Surrogate-model predictions

We ran surrogate r²SCAN+rVV10 on Sc<sub>3</sub>InN(110) on top of MnIr(110) and found that its work of separation per unit area is 2.97 J m⁻².

When TiSi<sub>2</sub>(021) [Cmcm] on top of CdCN<sub>2</sub>(01-12) is calculated with surrogate r²SCAN+rVV10 (remark: this method failed a lab check: work of separation), the work of separation per unit area is 0.9 J m⁻².

When NbAs(001) on top of LuS(100) is calculated with surrogate r²SCAN+rVV10, the work of separation per unit area is 2.56 J m⁻².

We ran surrogate r²SCAN+rVV10 on Co<sub>2</sub>FeAl(110) on top of CaAg(001) and found that its work of separation per unit area is 2.36 J m⁻².

When Rh<sub>2</sub>P(100) on top of Zr<sub>3</sub>Te(110) is calculated with surrogate r²SCAN+rVV10, the work of separation per unit area is 5.53 J m⁻².

When Cs(110) on top of Th(100) is calculated with surrogate r²SCAN+rVV10, the work of separation per unit area is 0.46 J m⁻².

When P6/mmm NbAu2(10-10) on R-3m CsICl2(10-11) is calculated with surrogate r²SCAN+rVV10 (remark: this method failed a lab check: work of separation), the work of separation per unit area is 2.63 J m⁻².

When P2/c GdTaO4 (010) on an I222 Ag2BaSnSe4 (001) substrate is calculated with surrogate r²SCAN+rVV10, the work of separation per unit area is 0.59 J m⁻².

We ran surrogate r²SCAN+rVV10 on MoB<sub>2</sub>(10-14) on top of ZrTe(10-10) and found that its work of separation per unit area is 1.04 J m⁻².

When V<sub>3</sub>Sn(100) on top of Ti(0001) is calculated with surrogate r²SCAN+rVV10, the work of separation per unit area is 4.23 J m⁻².

We ran surrogate r²SCAN+rVV10 on Nb<sub>3</sub>B<sub>2</sub>(110) on top of bcc W(110) and found that its work of separation per unit area is 6.98 J m⁻².

We ran surrogate r²SCAN+rVV10 on VNi<sub>3</sub>(001) on top of KNbO<sub>3</sub>(100) (remark: this method failed a lab check: work of separation) and found that its work of separation per unit area is 0.73 J m⁻².

When TbZn(110) on top of Na<sub>2</sub>S(111) is calculated with surrogate r²SCAN+rVV10 (remark: this method failed a lab check: work of separation), the work of separation per unit area is 0.67 J m⁻².

When ZrTe<sub>2</sub>(0001) on top of CdF<sub>2</sub>(110) is calculated with surrogate r²SCAN+rVV10 (remark: this method failed a lab check: work of separation), the work of separation per unit area is 0.33 J m⁻².

When hexagonal La(0001) on top of NbTe<sub>2</sub>(20-1) is calculated with surrogate r²SCAN+rVV10, the work of separation per unit area is 2.12 J m⁻².

When Ga(111) on top of PdHg(110) is calculated with surrogate r²SCAN+rVV10, the work of separation per unit area is 1.97 J m⁻².

When P4/mmm TiAl(101) on Fm-3m HfC(100) is calculated with surrogate r²SCAN+rVV10, the work of separation per unit area is 2.49 J m⁻².

We ran surrogate r²SCAN+rVV10 on Hf(10-10) on top of bcc W(110) and found that its work of separation per unit area is 5.17 J m⁻².

When P-3m1 Ta2C(0001) on P-3m1 Mg3Sb2(0001) is calculated with surrogate r²SCAN+rVV10 (remark: this method failed a lab check: work of separation), the work of separation per unit area is 2.22 J m⁻².

When ZrGeO<sub>4</sub>(001) on top of CdO(100) is calculated with surrogate r²SCAN+rVV10, the work of separation per unit area is 0.9 J m⁻².

When P42/mnm ZnF2(110) on C2/c Y2GeO5(10-1) is calculated with surrogate r²SCAN+rVV10, the work of separation per unit area is 1.28 J m⁻².

We ran surrogate r²SCAN+rVV10 on I4/mmm TiAl3(101) on R-3m Bi(0001) and found that its work of separation per unit area is 1.35 J m⁻².

We ran surrogate r²SCAN+rVV10 on YNi<sub>2</sub>(111) on top of Cu<sub>6</sub>Sn<sub>5</sub>(110) and found that its work of separation per unit area is 3.03 J m⁻².

We ran surrogate r²SCAN+rVV10 on NbIr<sub>3</sub>(110) on top of tetragonal BaTiO<sub>3</sub>(100) (remark: this method failed a lab check: work of separation) and found that its work of separation per unit area is 2.32 J m⁻².